Rough figures, taken from calculations and perturbed at random

Task: estimate the approximate r²SCAN result for diffusion of interstitial Ti in monoclinic hafnium(IV) oxide (space group P21/c, monoclinic) (charge state +2) (remark: If the spin changes on the way, to 2 unpaired electrons, the barrier in r2SCAN could be as low as 2.66 eV; If the spin changes on the way, to 2 unpaired electrons, the barrier in HSE06 could be as low as 2.61 eV).
Answer: energy barrier for migration along [1 0 1] 2.9 eV

Q: What does approximate HSE give for the P_{Si}–V_{Si} center in 4H-carborundum (space group P63mc, hexagonal) (remark: P_Si–v_Si can rearrange into a lower defect)?
A: The (−/2−) level's depth below the conduction band minimum is 1.07 eV.